A fitted model's guesses:

Calculations on the (010) surface of TlLu2Sr2SbO9 [C2/m] with an ML model of the study of adsorption in HSE06+D4 (starting from r2SCAN's structures) yield a H adsorption energy (HSE06+D4) of -1.54 eV.